# Values estimated by a neural network for possibly hypothetical materials

We ran ML-r²SCAN on monoclinic In₁₂C₅O [C2/m] and found that its second-order elastic constant C11 is 99 GPa.

When trigonal Mn₂AgTe₃₅Os₁₄S₄ [P3̄m1] is calculated with ML-r2SCAN+rVV10, the second-order elastic constant C11 is 146 GPa.

We ran ML-r²SCAN on La2ZrRh3Si4 [P-4m2] and found that its second-order elastic constant C11 is 190 GPa.

When tetragonal ScPd₂Si₂ [I4/mmm] is calculated with ML-r²SCAN, the second-order elastic constant C11 is 192 GPa.

We ran ML-r²SCAN on monoclinic SrNiIn [C2/m] and found that its second-order elastic constant C11 is 61 GPa.

When orthorhombic SrMg₄Ag₅BRh₄ [Pmm2] is calculated with ML-r²SCAN, the second-order elastic constant C11 is 160 GPa.

We ran ML-r²SCAN on CeSr4B [P6/mmm] and found that its second-order elastic constant C11 is 33 GPa.

We ran ML-r²SCAN on monoclinic Ca₂Pt₂In [C2/c] and found that its second-order elastic constant C11 is 124 GPa.

When NdGdSb2Ru4C2 [Cmcm] is calculated with ML-r²SCAN, the second-order elastic constant C11 is 255 GPa.

When ScCuIn [Cmcm] is calculated with ML-r²SCAN, the second-order elastic constant C11 is 140 GPa.

We ran ML-r2SCAN+U on rhombohedral NiZrO₃ [R3c] and found that its second-order elastic constant C11 is 305 GPa.

When Cu5Ge [Cm] is calculated with ML-r²SCAN, the second-order elastic constant C11 is 225 GPa.